amorphous B14H7Te79 | ML-r²SCAN+rVV10 (remark: a learned potential made the glass) | formation energy E_f: 0.04 eV/atom
Cmcm La3TaO7(100) on I-42d CuBSe2(110) | ML-r²SCAN+rVV10 (remark: this method failed a lab check) | separation work: 0.38 J m-2
BaLiTeF (P4/nmm), barium on the lithium site, growth conditions giving the lowest defect formation energy | ML-r²SCAN+rVV10 with HSE06 band edges (remark: further charges may be stable) | formation energy (E_F = E_g/2): 1.96 eV
GaP₀.₃₇₅As₀.₆₂₅/Ge₀.₈₇₅Si₀.₁₂₅, coherently strained to (110)-oriented GaAs | ML-HSE06 + spin-orbit coupling (remark: this method failed a lab check) | barrier height for holes going from GaAs₀.₆₂₅P₀.₃₇₅ to Si₀.₁₂₅Ge₀.₈₇₅: -0.62 eV
C₁₅H₁₂N₂O₂S(301) surface (P2₁), from the bulk band edges | ML-r²SCAN+rVV10 | valence band maximum below the vacuum level: 5.43 eV
a-SiO₂/(Al,Ge)O_x/a-HfO₂ (Al:Ge = 50:50 in the interlayer) | ML-DFT (r2SCAN) (remark: a learned potential made the glass; this method failed a lab check; the HfO2 is largely crystalline) | ΔV_th: 0.121 V
PdOs₂O₆ (C2/c) | ML-DFT (r2SCAN) | ε(0): 24.6
Ba₂Co₂BrF₇ (P2₁/m) | ML-r²SCAN+U and HSE06 | ε(0): 10.4
F-43m GaAs(110) on P6/mmm TaB2(0001), fit 3 | ML-r²SCAN+rVV10 (remark: this method failed a lab check) | separation work: 2.93 J m-2
FeAs₄ (C222₁) | ML-DFT (r2SCAN) | effective mass of a hole (m*_h): 1.80 mₑ
Rb₆BaF₈ (I4/mmm) | ML-DFT (r2SCAN) | electron effective mass: 0.53 mₑ
HoNiSb (110) [F4̄3m] deposited on LiBr (110) [Fm3̄m] | ML-r²SCAN+rVV10 with HSE06 band edges (remark: 4f levels left out) | barrier height for holes going from HoNiSb to LiBr: 4.04 eV
ReSb₅O₁₂(SO₄)₄(010) surface (P1) | ML-r²SCAN+rVV10 | valence band maximum below the vacuum level: 8.84 eV
HfNi₄Au(111) surface (F4̄3m) | ML-RPBE | ΔE_N (RPBE): -0.35 eV
SrLu₄ZrN₆ (C2/m) | ML-DFT (r2SCAN) | ΔE_f: -1.88 eV/atom
LuCr₂Sn₂C(001) surface (P4/mmm) | ML-DFT (r2SCAN) | surface energy: 1.00 J m-2
non-crystalline gallium zinc sodium tin oxide (Zn/(Ga+Zn+Na+Sn) = 0.32, Na/(Ga+Zn+Na+Sn) = 0.17, Sn/(Ga+Zn+Na+Sn) = 0.05) | ML-r²SCAN+rVV10 (remark: a learned potential made the glass) | formation energy E_f: -1.85 eV/atom
amorphous Ge19Se60S11Te10 | ML-r²SCAN+rVV10 (remark: a learned potential made the glass) | elastic modulus: 13.5 GPa
AlP0.875Sb0.125/Si0.84375Ge0.15625 on Si0.25Ge0.75(001) | ML-HSE06 + spin-orbit coupling (remark: this method failed a lab check) | barrier height for electrons going from AlP₀.₈₇₅Sb₀.₁₂₅ to Si₀.₈₄₃₇₅Ge₀.₁₅₆₂₅: -0.20 eV
Mg₂Al₅BiAu₆ (Pm) | ML-DFT (r2SCAN) | predicted E_g: 0.00 eV
Ag₃Ir/amorphous SiO₂ gate stack | ML-DFT (r2SCAN) (remark: a learned potential made the glass) | unrelaxed work of adhesion: 0.20 J m-2
NH₄NaBeF₄ (Pna2₁) | ML-DFT (r2SCAN) | ε(0): 5.39
non-crystalline Se-Sb-Si (12 at.% Sb and 12 at.% Si, balance Se) | ML-r²SCAN+D3 (remark: a learned potential made the glass) | energy of formation: -0.16 eV/atom
β-Al1.5Ga0.5O3/β-AlGaO3 on β-AlGaO3(−201) | an ML model of a dielectric-dependent hybrid + spin-orbit coupling (remark: this method failed a lab check) | barrier height for electrons going from β-Al₁.₅Ga₀.₅O₃ to β-AlGaO₃: -0.40 eV
Ba₂Ga₃Sn(011) surface (Fmmm) | ML-DFT (r2SCAN) | electron work function: 2.73 eV
Na₃Al₃V₃SiO₁₃F₅ (C2/m) | ML-hybrid DFT (HSE06) | predicted E_g: 4.40 eV
non-crystalline indium tin silicon oxide (Sn/(In+Sn+Si) = 0.35, Si/(In+Sn+Si) = 0.16) | ML-r²SCAN+rVV10 (remark: a learned potential made the glass) | elastic modulus: 106 GPa
non-crystalline silicon boron zirconium lanthanum oxide (B/(Si+B+Zr+La) = 0.22, Zr/(Si+B+Zr+La) = 0.14, La/(Si+B+Zr+La) = 0.12) | ML-DFT (r2SCAN) (remark: a learned potential made the glass) | static dielectric constant: 7.49
non-crystalline Se-Ga-Te-Si (27 at.% Ga, 8 at.% Te and 4 at.% Si, balance Se) | ML-hybrid DFT (HSE06) (remark: a learned potential made the glass) | predicted band gap (tail states excluded): 2.00 eV
NaF (100) [Fm3̄m] deposited on SiC (111)B [F4̄3m] | ML-r²SCAN+rVV10 with HSE06 band edges | barrier height for holes going from NaF to SiC: -5.08 eV
NaCHN4·H2O (Pmma) | ML-r²SCAN+rVV10 | effective mass of a hole (m*_h): 4.5 mₑ
non-crystalline Se-As-Sb-Ga (29 at.% As, 7 at.% Sb and 4 at.% Ga, balance Se) | an ML model of a learned potential | density: 4.47 g/cc